Surrogate-model predictions

Mo₃Ga(100) with a Pt(111) overlayer by ML-r²SCAN+rVV10 => W_sep 5 J m-2
PtIn₂(111) with a TaN(101̄1) (P6̄m2) overlayer by ML-r²SCAN+rVV10 => W_sep 3 J m-2
Na₂Se(111) with a ScNi₂(111) overlayer by ML-r²SCAN+rVV10 (remark: this method failed a lab check: work of separation) => W_sep 1.2 J m-2
VN(100) with a Nb₃B₄(101) overlayer by ML-r²SCAN+rVV10 => W_sep 2.7 J m-2
MgAu(100) with a Bi₂Ir₂O₇(100) overlayer by ML-r²SCAN+rVV10 => W_sep 3.2 J m-2
SiSe₂(100) with a NdGa₂(0001) overlayer by ML-r²SCAN+rVV10 (remark: this method failed a lab check: work of separation) => W_sep 1.6 J m-2
P63/mmc Zr2InN(0001) on P-3m1 PtSe2(0001) by ML-r²SCAN+rVV10 => W_sep 2.5 J m-2
CaCl₂(010) with a LiAlSi(110) overlayer by ML-r²SCAN+rVV10 => W_sep 0.9 J m-2
SrPd₂(100) with a TmMg(100) overlayer by ML-r²SCAN+rVV10 => W_sep 2.9 J m-2
Ni₃Si(111) with a TaN(112̄0) (P6̄m2) overlayer by ML-r²SCAN+rVV10 => W_sep 3.9 J m-2
Gd₃BiO₃(100) with a Ta(110) overlayer by ML-r²SCAN+rVV10 (remark: this method failed a lab check: work of separation) => W_sep 2.8 J m-2
LiO(101̄0) with a TaSb₂(101̄) overlayer by ML-r²SCAN+rVV10 (remark: this method failed a lab check: work of separation) => W_sep 0.5 J m-2